# Approximate values from a learned model for real and hypothetical materials

crystal, space group, functional, width of the photon-energy range with hyperbolic dispersion [eV]
intermetallic Sr₄RhMg₃, "P4/mmm, no. 123", ML-r2SCAN meta-GGA, 0.000
intermetallic Co₂PtGa₂, "P4/mbm, no. 127", ML-r2SCAN meta-GGA, 0.000
strontium rhodium gold germanide (Sr₂Rh₃AuGe₄), "P4̄m2, no. 115", ML-r2SCAN meta-GGA, 0.000
intermetallic Zr₂Os₉Cu, "P4/mmm, no. 123", ML-r2SCAN meta-GGA, 0.000
intermetallic La₂AuPd₄Ga₃, "P4̄m2, no. 115", ML-r2SCAN meta-GGA, 0.000
intermetallic IrPd₂Al₄, "Cmmm, no. 65", ML-r2SCAN meta-GGA, 0.000
intermetallic MgPd₆Co₂, "P6̄2m, no. 189", ML-r2SCAN meta-GGA, 0.000
intermetallic Sr₂PdAu₃Ga₄, "P4̄m2, no. 115", ML-r2SCAN meta-GGA, 0.000
PbPt₁₉Y₃La₆Ac, "P1, no. 1", ML-r2SCAN meta-GGA, 0.000
strontium calcium scandium germanide (SrCaScGe₃), "Fmmm, no. 69", ML-r2SCAN meta-GGA, 0.000
AlRhPd6, P4/mmm, ML-r2SCAN meta-GGA, 0.000
YCu3Zn9, Cmmm, ML-r2SCAN meta-GGA, 0.000
intermetallic Ag₂Ir₂Sn, "C2/c, no. 15", ML-r2SCAN meta-GGA, 0.000
OCrB₂, "Pbam, no. 55", ML-r2SCAN meta-GGA, 0.001
intermetallic Sc₆CoGa₂, "P6̄2m, no. 189", ML-r2SCAN meta-GGA, 0.000
Ti₅CCu₄, "R3̄m, no. 166", ML-r2SCAN meta-GGA, 0.000
intermetallic La₃Fe₃Sn₂, "Pnma, no. 62", ML-r2SCAN meta-GGA, 0.000
Pd₂Zn₁₂Nb₁₂Mn₃Ba₂, "P2, no. 3", ML-r2SCAN meta-GGA, 0.000
In₄SiTe₅, "I4/mmm, no. 139", ML-r2SCAN+rVV10, 0.000
intermetallic ScHf₅, "P6̄2m, no. 189", ML-r2SCAN meta-GGA, 0.000
Ba2Cu6Sb5, I4/mmm, ML-r2SCAN meta-GGA, 0.000
intermetallic CoCuZr, "P4/nmm, no. 129", ML-r2SCAN meta-GGA, 0.000
La3Al2Sn3, Cmcm, ML-r2SCAN meta-GGA, 0.000
CaYIn2Ga2Cu2Ag2, C2/m, ML-r2SCAN meta-GGA, 0.000
Sc2GeSe, Cmcm, ML-r2SCAN meta-GGA, 0.000
intermetallic La₂ScAg₃Sn₄, "P4̄m2, no. 115", ML-r2SCAN meta-GGA, 0.033
intermetallic TmCuIn, "Cmmm, no. 65", ML-r2SCAN meta-GGA, 0.000
Rh₆SrGeP₃, "P6̄m2, no. 187", ML-r2SCAN meta-GGA, 0.000
intermetallic CaZr₂Cu₆, "P6₃/mmc, no. 194", ML-r2SCAN meta-GGA, 0.000
intermetallic TaPt₃, "Pmmn, no. 59", ML-r2SCAN+rVV10, 0.000
lanthanum aluminum palladium antimonide (LaAlPd₂Sb₂), "P6₃/mmc, no. 194", ML-r2SCAN meta-GGA, 0.000
scandium zirconium antimonide (ScZr₂Sb), "P4₂/mmc, no. 131", ML-r2SCAN meta-GGA, 0.000